Approximate values: calculated results with some random noise added.

For the SiGe (110)–LaSi2 interface, the φ_Bp expected from approximate r²SCAN with HSE06 band edges is 0.29 eV.
Density functional theory with approximate r²SCAN with HSE06 band edges puts the φ_Bp for the AlGaAs2 (110)–Ni4B3 interface (remark: this method failed its lab check) at 0.84 eV.
Method: approximate r²SCAN with HSE06 band edges; property: φ_Bp; structure: the c-BN (110)–V interface (remark: this method failed its lab check); value: 2.92 eV.
In this work, the φ_Bp for the GaN (10-10)–Au3In interface (remark: this method failed its lab check) at the approximate r²SCAN with HSE06 band edges level is about 1.48 eV.
